Estimates for ideal, clean interfaces

At the ML-r2SCAN+rVV10 level, cubic HfPdSn(100)/tetragonal PdS(001) shows an interfacial work of separation of 2.87 J m-2. According to ML-r2SCAN+rVV10, I4/mmm VNi3(112) on I4/mcm TiSb2(110) has an interfacial work of separation of 3.08 J m-2. At the ML-r2SCAN+rVV10 level, monoclinic Sr2Ru3O10(10-1)/pyrite CuS2(100) shows an interfacial work of separation of 1.07 J m-2. According to ML-r2SCAN+rVV10, Pm-3m Fe4N(110) on I4/mcm AgAuF4(100) (remark: this method failed a lab check: work of separation) has an interfacial work of separation of 3.89 J m-2. According to ML-r2SCAN+rVV10, cubic TaN(100)/β-Zr2N2S(0001) (remark: this method failed a lab check: work of separation) has an interfacial work of separation of 2.43 J m-2. According to ML-r2SCAN+rVV10, orthorhombic K2Se3(100)/cubic ZnS(110) has an interfacial work of separation of 0.54 J m-2. At the ML-r2SCAN+rVV10 level, Pnma Cr3C(010) on Fm-3m K2Se(110) (remark: this method failed a lab check: work of separation) shows an interfacial work of separation of 1.22 J m-2. According to ML-r2SCAN+rVV10, cubic Ta3Al2C(100)/cubic Rb2PbCl6(100) (remark: this method failed a lab check: work of separation) has an interfacial work of separation of 1.62 J m-2.